{"compound": "Cmcm Hf₃AlN(010)/F-43m InAs(110) interface", "method": "ML-r2SCAN+rVV10 with HSE06 band edges", "remark": "this method failed a lab check", "p-type Schottky barrier height [eV]": 0.66}
{"compound": "P6/mmm ThIr5(0001) on P21/m Bi2In4S9(001)", "method": "ML-r2SCAN+rVV10 with HSE06 band edges", "remark": "this method failed a lab check", "p-type Schottky barrier height [eV]": 1.91}